Machine-learning estimates, not calculations

When hexagonal Cd (10-10) covered by cubic MgAu (100) is calculated with ML-predicted r²SCAN+rVV10, the work of separation per unit area is 1.69 J/m².
We ran ML-predicted r²SCAN+rVV10 on hexagonal WSe2 (0001) covered by hexagonal V2AlC (10-10) (remark: this method failed a lab check: work of separation) and found that its work of separation per unit area is 0.5 J/m².